Neural-network predictions for materials that may not exist (not simulated directly)

Q: What does ML-DFT-HSE06 give for CdMo2O2(PO4)2 [P2]?
A: The estimated band gap is 1.5 eV.

Q: What does ML-DFT-HSE06 give for GeGa4O7 [Pmn21]?
A: The electronic permittivity is 3.1.

Task: estimate the ML-DFT-r2SCAN result for the neutral B vacancy in Mn2B3 [No. 63] (boron-rich environment).
Answer: formation energy 0.8 eV

Task: estimate the ML-r2SCAN+rVV10 with HSE06 band edges result for Pnma ThS2(001) on Ia-3 Lu2O3(110).
Answer: valence offset (film less substrate) 2.2 eV

Task: estimate the ML-DFT-r2SCAN result for Ba3LuSc6P5O26 [No. 13].
Answer: static dielectric constant 14

Q: What does ML-r2SCAN+rVV10 give for the neutral Te vacancy in ordered Ba0.5Ca0.5Te [No. 166] (tellurium-rich environment)?
A: The formation energy is 4.6 eV.

Q: What does ML-r2SCAN+U give for K3AgNiCrO6 [No. 5]?
A: The formation energy is -1.5 eV/atom.

Q: What does ML-r2SCAN+U give for LiMnAsO4 [No. 62]?
A: The bulk modulus is 85 GPa.

Q: What does ML-DFT-HSE06 give for K3Ag3P2 [No. 166]?
A: The estimated band gap is 1.9 eV.

Q: What does ML-DFT-r2SCAN give for LiBaLaTeO6 [No. 7]?
A: The shear modulus is 48 GPa.

Task: estimate the ML-DFT-r2SCAN result for the (11-26) facet of Sr3YIrO6 [No. 167].
Answer: ionization potential 2.9 eV

Q: What does ML-RPBE give for the (11-2) facet of Pd13Ge2 [No. 2]?
A: The adsorption energy of H by RPBE is -0.4 eV.

Q: What does ML-DFT-r2SCAN give for an amorphous SiO2/HfO2 gate stack with 75% Ac–25% Rb oxide dipole layer (remark: a learned potential made the glass; this method failed a lab check; the HfO2 is largely crystalline)?
A: The threshold shift is -0.96 V.

Q: What does an ML model of a dielectric-dependent hybrid+SOC give for β-Ga2O3/β-Al0.5In0.5GaO3 on β-AlGaO3(010) (remark: this method failed a lab check)?
A: The electron barrier from the first layer into the second is -0.2 eV.

Q: What does ML-r2SCAN+rVV10 with HSE06 band edges give for a bcc Ta(100)/rock-salt LiH(100) Schottky contact (remark: this method failed a lab check)?
A: The electron barrier is 0.5 eV.

Q: What does ML-DFT-r2SCAN give for Zr2OsPtSb2 [No. 122]?
A: The shear modulus is 71 GPa.

Task: estimate the ML-r2SCAN+rVV10 with HSE06 band edges result for a Ga(010) coating on scheelite-structured LiYF4(101).
Answer: electron barrier 4.1 eV

Q: What does ML-r2SCAN+rVV10 give for I41md TaAs(001) on Pca21 HfO2(210), fit 3 (remark: this method failed a lab check)?
A: The work of separation is 2.4 J/m².

Task: estimate the ML-DFT-r2SCAN result for the (104) surface of Ni6O7 [P-1].
Answer: adsorption energy of N by r2SCAN 2.1 eV

Task: estimate the ML-DD-RSH-CAM result for a N atom occupying a Se lattice site in Sr2GaAlSe5 [No. 36] (remark: further charges may be stable).
Answer: transition level above valence band (+1/0) 1.1 eV

Task: estimate the ML-DFT-r2SCAN result for the (01-11) facet of Rh2V [No. 164].
Answer: work function 4.8 eV

Q: What does ML-DFT-r2SCAN give for non-crystalline Si22Y9.5Sr5.1O63.4 (remark: a learned potential made the glass)?
A: The formation energy is -3.2 eV/atom.

Q: What does ML-r2SCAN with HSE06 band edges give for the ScPt/Ga2AsSb(110) metal-semiconductor junction (remark: this method failed a lab check)?
A: The electron barrier is 0.0 eV.

Task: estimate the ML-DFT-r2SCAN result for the NbNi3/ZnO(000-1) metal-semiconductor junction.
Answer: interface energy 0.6 J/m²

Task: estimate the ML-DFT-r2SCAN result for ErTi3CuSi3O14 [No. 4].
Answer: hole mass 22 m_e

Q: What does ML-r2SCAN+rVV10 give for bilayer BS (space group 194) (remark: this method failed a lab check)?
A: The work of separation is 0.28 J/m².

Task: estimate the ML-r2SCAN with hybrid band edges result for a-B0.7Ge0.3O1.65 on GaP (remark: a learned potential made the glass; this method failed a lab check).
Answer: electron barrier 2.5 eV

Q: What does an ML model of a learned potential give for non-crystalline arsenic-antimony-tellurium (19 at.% As, 23 at.% Sb and 58 at.% Te)?
A: The density is 5.8 g/cm³.

Q: What does ML-DFT-r2SCAN give for the neutral C vacancy in Hf9Sc3Co5C15N4 [No. 119] (carbon-rich environment)?
A: The formation energy is 0.1 eV.

Task: estimate the ML-r2SCAN+rVV10 result for the (101) facet of CsNO3 [No. 62].
Answer: ionization potential 5.5 eV

Task: estimate the ML-DFT-r2SCAN result for a Lu3Zn gate electrode on a-ZrO2, interfacial oxygen 2 nm⁻² (remark: a learned potential made the glass; this method failed a lab check).
Answer: effective work function 3.5 eV

Task: estimate the ML-r2SCAN+rVV10 result for rhombohedral Ti8C5(01-15) grown on rhombohedral Al2O3(01-12) (remark: this method failed a lab check).
Answer: work of separation 2.1 J/m²